Surrogate-model predictions

ML-estimated r²SCAN+rVV10 predicts that Pmn21 Cu2ZnSiS4(010) on top of R3m Sb2TeSe2(0001) has a work of separation of 0.3 J/m².

ML-estimated r²SCAN+rVV10 predicts that P63/mmc C(0001) on top of Cmcm ScSi(111) has a work of separation of 0.3 J/m².

ML-estimated r²SCAN+rVV10 gives Cmcm ScGe2(021) on top of Im-3m Mo(110) a work of separation of 3.5 J/m².

ML-estimated r²SCAN+rVV10 predicts that P4/mmm MnIr(112) on top of Cc Cu2SiSe3(010) (remark: this method failed a lab check: work of separation) has a work of separation of 2.4 J/m².

ML-estimated r²SCAN+rVV10 gives P-3m1 CaMg2As2(0001) on top of P-421m BaSe3(100) a work of separation of 1.1 J/m².

ML-estimated r²SCAN+rVV10 gives Pm-3m RuAl(110) on top of Fm-3m AcH2(111) a work of separation of 2.4 J/m².

ML-estimated r²SCAN+rVV10 predicts that Pm-3m ThTe(110) on top of Pm-3m LaPd3(100) has a work of separation of 3 J/m².

ML-estimated r²SCAN+rVV10 gives R-3m Bi4Se3(0001) on top of Fm-3m TaC(100) a work of separation of 0.8 J/m².

ML-estimated r²SCAN+rVV10 gives V-terminated V3Si(111) with a Hf(0001) overlayer (remark: this method has passed no lab check, and failed one on pairs that react) a work of separation of 4.1 J/m².

ML-estimated r²SCAN+rVV10 gives I4/mmm La2BiO2(101) on top of Pbam Ru5Si3(110) a work of separation of 2.3 J/m².

ML-estimated r²SCAN+rVV10 gives Cmc21 MoP2(010) on top of Fm-3m Ni(111) a work of separation of 3 J/m².

ML-estimated r²SCAN+rVV10 gives Fdd2 Y3Ge5(001) on top of I41/amd Mo2N(001) a work of separation of 3.7 J/m².

ML-estimated r²SCAN+rVV10 gives SnO(001) with a CoAl(110) overlayer (remark: this method failed a lab check: a work of adhesion's change between two substrates) a work of separation of 1.4 J/m².

ML-estimated r²SCAN+rVV10 predicts that Zn(0001) on C-ended Ti3AlC(111) (antiperovskite structure) (remark: this method has passed no lab check, and failed one on pairs that react) has a work of separation of 2.2 J/m².

ML-estimated r²SCAN+rVV10 gives P4/mbm Nb3B2(111) on top of P63/mmc Ti3SiC2(0001) a work of separation of 4.7 J/m².

ML-estimated r²SCAN+rVV10 gives Fm-3m Co2FeAl(110) on P6/mmm SrAg5(0001) a work of separation of 2.5 J/m².

ML-estimated r²SCAN+rVV10 predicts that P4/mbm Hf3Si2(110) on top of P63mc AlN(11-20) (remark: this method failed a lab check: work of separation) has a work of separation of 2.7 J/m².

ML-estimated r²SCAN+rVV10 gives R-3m Y2C(0001) on top of R-3c TeO3(01-12) (remark: this method failed a lab check: work of separation) a work of separation of 7.4 J/m².

ML-estimated r²SCAN+rVV10 gives P63/mmc Tc(10-11) on top of Pmmn Ag3Sn(100) a work of separation of 3.2 J/m².

ML-estimated r²SCAN+rVV10 predicts that Cmcm ZrSi(010) on top of P2/c GdTaO4(001) (remark: this method failed a lab check: work of separation) has a work of separation of 1.4 J/m².

ML-estimated r²SCAN+rVV10 predicts that P63/mmc TiSe(10-10) on I-42d AgInSe2(101) (remark: this method failed a lab check: work of separation) has a work of separation of 0.8 J/m².

ML-estimated r²SCAN+rVV10 predicts that Fd-3m Bi2Ru2O7(110) on top of Pm-3m TiRe(110) has a work of separation of 4.2 J/m².

ML-estimated r²SCAN+rVV10 predicts that P21/c SrNb2O6(011) on top of R-3m Sb2Te3(0001) has a work of separation of 0.3 J/m².

ML-estimated r²SCAN+rVV10 gives P213 PdGa(100) on top of Pm-3m NdCd(110) a work of separation of 2.3 J/m².